Rough figures, taken from calculations and perturbed at random

According to approximate HSE06, a complex of silicon at a hafnium site and a hafnium vacancy in monoclinic HfO2 (space group P21/c) (remark: Si_Hf–v_Hf(-4) may not be converged; Si_Hf–v_Hf can rearrange into a lower defect) has a transition level for -3/-4 relative to the VBM of 1.91 eV.
According to approximate HSE06, the nearest-neighbour configuration of the B_Ga substitutional defect and substitutional Fe on the Ga site in hexagonal GaN has a 0/-1 level relative to the VBM of 2.73 eV.
At the approximate HSE06 level, a single Ta atom replacing Hf next to Si substituting for Hf in Hf0.5Zr0.5O2 in hafnia's polar orthorhombic form, with Hf and Zr in alternate (001) planes (remark: some electrons of Si_Hf–Ta_Hf(-2) may be the host's own; some electrons of Si_Hf–Ta_Hf(-4) may be the host's own; Si_Hf–Ta_Hf(-4) may not be converged) shows a transition level above valence band (-2/-4) of 4.99 eV.
According to approximate HSE06, C on the Al sublattice with Cl on the O sublattice as its nearest neighbour in alpha-Al2O3 (remark: a lower state of C_Al–Cl_O(+3) may be missing; C_Al–Cl_O can rearrange into a lower defect) has a transition level above valence band (+3/+2) of 0.36 eV.
At the approximate HSE06 level, a vacancy on the O sublattice adjacent to Be occupying one Ga site in β-Ga2O3 shows a ε(+1/-1) above the valence band maximum of 3.74 eV.
At the approximate HSE06 level, C on O's site next to Nb on Zr's site in monoclinic ZrO2 (space group P21/c) (remark: C_O–Nb_Zr(+7) may not be converged; the host may rearrange around C_O–Nb_Zr(+5); C_O–Nb_Zr(+5) may not be converged) shows a transition level above valence band (+7/+5) of 2.27 eV.
At the approximate HSE06 level, a nearest-neighbor pair of a vacant Si site and Se replacing a Si atom in diamond cubic Si (remark: at or just beyond a band edge in HSE06) shows a position of the +2/+1 level above the VBM of -0.04 eV.
According to approximate HSE06, N on the O sublattice adjacent to a single N atom replacing O in hexagonal La2O3 (remark: a level of N_O–N_O may be missing) has a +3/+2 ionization level above the VBM of 1.86 eV.